Estimates for ideal, clean interfaces

I4/mcm Ta2Ni(211) on C2/m TaAs2(20-1) by ML-predicted r²SCAN+rVV10 -> work of interfacial separation 3.57 J/m2
P6222 NbSi2(10-10) on P4/mbm Ta3B2(100) by ML-predicted r²SCAN+rVV10 -> work of interfacial separation 5.08 J/m2
trigonal NiTe2(0001) on top of cubic LaMg(110) by ML-predicted r²SCAN+rVV10 -> work of interfacial separation 1.9 J/m2
orthorhombic perovskite SrRuO3(010) on top of orthorhombic IrGe(011) by ML-predicted r²SCAN+rVV10 -> work of interfacial separation 1.77 J/m2
face-centered cubic Ag(111) on top of rhombohedral NaNO3(0001) by ML-predicted r²SCAN+rVV10 (remark: this method failed a lab check: work of separation) -> work of interfacial separation 0.39 J/m2
orthorhombic CrB(111) on top of rhombohedral KLaTe2(0001) by ML-predicted r²SCAN+rVV10 (remark: this method failed a lab check: work of separation) -> work of interfacial separation 0.45 J/m2
tetragonal W5Si3(101) on top of Chevrel-phase Mo3Te4(10-11) by ML-predicted r²SCAN+rVV10 -> work of interfacial separation 2.1 J/m2
hexagonal Mg(0001) on top of tetragonal MoSi2(101) by ML-predicted r²SCAN+rVV10 -> work of interfacial separation 2.22 J/m2
monoclinic Pt5Se4(001) on top of NaCl-type LaBi(100) by ML-predicted r²SCAN+rVV10 -> work of interfacial separation 1.27 J/m2
rhombohedral CaUO4(01-12) on top of hexagonal ZnS(10-10) [4H polytype] by ML-predicted r²SCAN+rVV10 -> work of interfacial separation 0.79 J/m2
Cmce CoGe2(110) on P63/mmc Ti3Al(10-10) by ML-predicted r²SCAN+rVV10 -> work of interfacial separation 4.04 J/m2
paraelectric BaAl2O4(0001) on top of cubic SrMnO3(111) by ML-predicted r²SCAN+rVV10 -> work of interfacial separation 2.06 J/m2
P4/nmm InBi(001) on Im-3m W(110) by ML-predicted r²SCAN+rVV10 -> work of interfacial separation 2.34 J/m2
tetragonal PaAs2(001) on top of perovskite CaSnO3(010) by ML-predicted r²SCAN+rVV10 (remark: this method failed a lab check: work of separation) -> work of interfacial separation 2.2 J/m2
Pm-3m LaMg(110) on I-42d CaGeN2(001) by ML-predicted r²SCAN+rVV10 (remark: this method failed a lab check: work of separation) -> work of interfacial separation 2.63 J/m2
P4/mmm SrNb4O6(001) on P4mm PbTiO3(210) by ML-predicted r²SCAN+rVV10 (remark: this method failed a lab check: work of separation) -> work of interfacial separation 2.1 J/m2